Machine-learning estimates, not calculations

We ran estimated hybrid DFT (HSE06) on the complex formed by a hafnium substitutional on gallium and a tin substitutional on gallium (Hf_Ga–Sn_Ga) in wurtzite gallium nitride and found that its E_bind (positive means attraction) for (Hf_Ga-Sn_Ga)^2+ from Hf_Ga^+ + Sn_Ga^+ is -0.45 eV. We ran ML-predicted hybrid DFT (HSE06) on the complex formed by an aluminum substitutional on carbon and copper at an interstitial site (Al_C–Cu_i) in zinc-blende silicon carbide and found that its E_bind (positive means attraction) for neutral pair from neutral constituents is 2.03 eV. When the complex formed by a carbon substitutional on oxygen and a molybdenum substitutional on gallium (C_O–Mo_Ga) in beta-gallium(III) oxide (C2/m, monoclinic) is calculated with estimated hybrid DFT (HSE06), the E_bind (positive means attraction) for (C_O-Mo_Ga)^+ from C_O^0 + Mo_Ga^+ is 0.66 eV. We ran ML-estimated hybrid DFT (HSE06) on the complex formed by an aluminum substitutional on magnesium and an antimony substitutional on magnesium (Al_Mg–Sb_Mg) in magnesium oxide (Fm-3m, cubic) and found that its E_bind (positive means attraction) for EF = Ev + Eg/2 is -0.24 eV. We ran ML-estimated hybrid DFT (HSE06) on B on Si's site next to Ga on Hf's site in HfSiO4 (I41/amd) and found that its E_bind (positive means attraction) for (B_Si-Ga_Hf)^0 from B_Si^0 + Ga_Hf^0 is 1.17 eV. We ran estimated hybrid DFT (HSE06) on the complex formed by an iodine substitutional on sulfur and a tantalum substitutional on tungsten (I_S–Ta_W) in tungstenite (tungsten disulfide) (P6_3/mmc, hexagonal) and found that its E_bind (positive means attraction) for (I_S-Ta_W)^0 from I_S^+ + Ta_W^- is 0.6 eV. When the complex formed by a beryllium substitutional on hafnium and a nitrogen substitutional on oxygen (Be_Hf–N_O) in monoclinic hafnia (P2_1/c, monoclinic) is calculated with ML-estimated hybrid DFT (HSE06), the E_bind (positive means attraction) for Fermi level at the host's own trapped hole's level is 2.95 eV. When the complex formed by a calcium substitutional on hafnium and an iron substitutional on zirconium (Ca_Hf–Fe_Zr) in HZO (Pc, monoclinic) (an ordered alloy) is calculated with ML-predicted hybrid DFT (HSE06), the E_bind (positive means attraction) for (Ca_Hf-Fe_Zr)^2- from Ca_Hf^2- + Fe_Zr^0 is 0.33 eV. We ran ML-predicted hybrid DFT (HSE06) on the complex formed by a silver substitutional on silicon and vanadium at an interstitial site in beta-silicon nitride (P6_3/m, hexagonal) and found that its E_bind (positive means attraction) for (Ag_Si-vanadium_i)^2- from Ag_Si^3- + vanadium_i^+ is 2.88 eV. We ran estimated hybrid DFT (HSE06) on the complex formed by an arsenic substitutional on indium and a fluorine substitutional on phosphorus (As_In–F_P) in ZB indium phosphide and found that its E_bind (positive means attraction) for neutral pair from neutral constituents is 1.53 eV. When the complex formed by a chlorine substitutional on oxygen and interstitial zinc (Cl_O–Zn_i) in wurtzite zinc oxide is calculated with estimated hybrid DFT (HSE06), the E_bind (positive means attraction) for neutral pair from neutral constituents is -0.62 eV. We ran estimated hybrid DFT (HSE06) on the complex formed by a carbon substitutional on silicon and an oxygen substitutional on germanium (C_Si–O_Ge) in zinc-blende SiGe (an ordered alloy) and found that its E_bind (positive means attraction) for neutral pair from neutral constituents is 0.86 eV. We ran ML-hybrid DFT (HSE06) on the complex formed by a lithium substitutional on yttrium and hydrogen at an interstitial site (Li_Y–H_i) in C-type yttria and found that its E_bind (positive means attraction) for (Li_Y-H_i)^- from Li_Y^2- + H_i^+ is 1.27 eV. We ran ML-predicted hybrid DFT (HSE06) on the complex formed by a tellurium substitutional on fluorine and an yttrium substitutional on calcium (Te_F–Y_Ca) in calcium fluoride (Fm-3m, cubic) and found that its E_bind (positive means attraction) for (Te_F-Y_Ca)^6+ from Te_F^5+ + Y_Ca^+ is -1.51 eV. We ran estimated hybrid DFT (HSE06) on the complex formed by a calcium substitutional on aluminum and an indium substitutional on aluminum (Ca_Al–In_Al) in wurtzite aluminum nitride and found that its E_bind (positive means attraction) for (Ca_Al-In_Al)^+ from Ca_Al^+ + In_Al^0 is -0.02 eV. When the complex formed by a beryllium substitutional on silicon and a niobium substitutional on silicon (Be_Si–Nb_Si) in sinoite (disilicon dinitride oxide) is calculated with surrogate hybrid DFT (HSE06), the E_bind (positive means attraction) for (Be_Si-Nb_Si)^+ from Be_Si^0 + Nb_Si^+ is 0.71 eV.